Machine-learning estimates, not calculations

monoclinic HfO2, interstitial F beside Ag in place of one Hf atom by ML-estimated HSE06 (remark: shallow levels aren't counted) -> -1/-2 thermodynamic level (from VBM) 1.37 eV
rutile TiO2, Lu replacing a Ti atom paired with interstitial Li by estimated HSE06 (remark: shallow levels aren't counted) -> energy of the +1/0 transition above the valence band top 0.36 eV
wurtzite GaN, Si on Ga's site next to a vacancy of N by ML-estimated HSE06 (remark: shallow levels aren't counted) -> location of ε(+1/0) above the valence band edge 2.63 eV
crystalline InGaZnO4, with Ga and Zn ordered in rows, Al on In's site next to a vacancy of In by ML-HSE06 (remark: shallow levels aren't counted) -> +1/0 level, VBM-referenced 0.56 eV
sapphire (Al2O3), interstitial chromium beside chlorine substituting for oxygen by ML-predicted HSE06 (remark: shallow levels aren't counted) -> ε(+1/0) above the valence band maximum 6.79 eV
bixbyite In2O3 [Ia-3], Li_In-V_In pair by ML-estimated HSE06 (remark: shallow levels aren't counted) -> (+1/0) level measured from the valence band maximum 0.87 eV
monoclinic ZrO2, complex of substitutional Cl on the O sublattice and an extra, interstitial Fe atom by ML-estimated HSE06 (remark: shallow levels aren't counted) -> transition level above valence band (-1/-2) 5.13 eV
α-quartz SiO2, substitutional Mg on the Si site directly beside Na at an interstitial site by surrogate HSE06 (remark: shallow levels aren't counted) -> transition level above valence band (0/-1) 2.1 eV
zinc-blende SiGe [F-43m], complex of Be substituting for Si and O on the Si site, an ordered alloy by ML-estimated HSE06 (remark: shallow levels aren't counted) -> ε(-1/-2) − E_V 0.9 eV
Hf0.5Zr0.5O2 in hafnia's polar orthorhombic form, with Hf and Zr in alternate (001) planes, nearest-neighbour pair of a vacancy left by a missing O atom and a single K interstitial by ML-HSE06 (remark: shallow levels aren't counted) -> E(+1/0) − E_VBM 4.78 eV
2H-AlN, first-neighbour pair formed by P at a site normally held by N and the Mn interstitial by ML-predicted HSE06 (remark: shallow levels aren't counted) -> thermodynamic charge transition level (0/-1) from the valence band 5.46 eV
C [Fd-3m], interstitial O beside an extra, interstitial Co atom by surrogate HSE06 (remark: shallow levels aren't counted) -> +1/-1 level, VBM-referenced 2.93 eV
zincite (ZnO), As_O-V_Zn pair by estimated HSE06 (remark: shallow levels aren't counted) -> -1/-2 thermodynamic level (from VBM) 2.36 eV
beta-Ga2O3 [C2/m], Na on Ga's site next to interstitial vanadium (V, which isn't a vacancy) by ML-DFT-HSE06 (remark: shallow levels aren't counted) -> (1-/0) thermodynamic transition level above the valence band edge 3.94 eV
2H-MoS2 [P63/mmc], nearest-neighbor pair of a Ti_Mo substitution and a La atom occupying a Mo site by ML-predicted HSE06 (remark: shallow levels aren't counted) -> location of ε(-2/-3) above the valence band edge 1.34 eV
cubic GaAs, P at a site normally held by As and a vacancy left by a missing As atom on neighbouring sites by estimated HSE06 (remark: shallow levels aren't counted) -> location of ε(+1/-1) above the valence band edge 0.77 eV